Estimates, from a fitted model

For each compound: ML-estimated Young modulus [GPa]; ML-estimated total thermal conductivity [W/(m K)]; ML-estimated Debye temperature Θ_D [kelvin]; ML-estimated formation enthalpy [eV/at.]; ML-estimated volume per atom [Å³]
Ti1.06Pt2.94, 311, 10.9, 330, -0.84, 14.78
Ge2ScS, 121, 22.7, 360, -0.98, 18.85
Dy3Nb0.8Sb0.2O7, 197, 1.00, 430, -3.57, 13.30
BRh, 290, 40.0, 520, -0.43, 9.87
PrLiSi, 94, 2.67, 350, -0.61, 21.9
Nb0.99Zr0.01C0.964 (Fm-3m), 475, 62, 780, -0.73, 11.06
Co4Si3 (I-43d), 261, 12.8, 550, -0.44, 11.42
TbAl1.71Ge0.29, 139, 12.6, 370, -0.64, 20.7
Ge2Lu2Mg, 142, 17.0, 320, -0.78, 21.1
Co3Si5Tm2 (P4/mnc), 216, 10.0, 460, -0.72, 14.55
Y0.42Ce0.58, 36.2, 7.8, 150, -0.06, 34.0
C14CuHo, 199, 26.2, 600, 0.13, 10.57
Mg3Sb1.5Bi0.49S0.008Te0.002, 38.5, 1.23, 210, -0.46, 26.5
TaC0.735O0.245, 417, 31.7, 470, -1.04, 11.25
La2InCu2Si3Pt5, 145, 12.9, 260, -0.85, 17.70
Cs2KAs7, 18.0, 0.68, 140, -0.43, 34.7
Lu12Pt3.8Pb1.2, 76, 3.23, 170, -0.82, 24.8
MnO4Te, 139, 6.2, 430, -1.54, 12.21
YbHo2NbS7, 97, 0.94, 280, -1.91, 20.7
B2Ce, 264, 31.8, 550, -0.70, 12.76
Pd0.06Rh0.94, 338, 106, 460, 0.03, 13.85
Ag2S0.9Se0.1, 28.1, 0.272, 150, -0.12, 19.35
Hf2MgO5, 217, 7.1, 460, -3.68, 12.53
AlCoTm, 118, 12.6, 300, -0.47, 17.50
Hf2O7Sm2, 235, 1.96, 460, -3.84, 13.51
Fe0.98Co0.02, 205, 73, 460, 0.01, 11.79
Bi2CaCr, 59, 11.7, 170, -0.44, 26.7
V2P0.65As0.35C, 335, 26.6, 660, -0.67, 11.38
CsBiS2O8 (P-1), 45.4, 1.18, 260, -1.67, 15.62
Zr1.65Ni2Sn1.35, 182, 11.2, 350, -0.64, 16.93
Gd2Sr0.3Ca0.7Al2O7, 261, 2.97, 590, -3.64, 11.16
Sc0.33Yb1.67Si2O7 (C2/m), 192, 4.04, 510, -3.49, 12.36